Estimates, from a fitted model

compound | ML-estimated static relative permittivity
NbO6SmTi is 34
Na1.3Ag0.7MoO4 is 9
Sr2Nb2TeO10 is 16
Lu2B4NiO10 is 10
GdKO7V2 is 11
Sr3Ta2ZnSe9 is 24
La2.97Nd0.03Ti5Al15O37 (Cc) is 24
GdNb3O12Sr3 is 32
Ge2LiMgP5Zn2 is 13
CsO12P3Sn4 is 10
CuGeNa2O4 is 7.0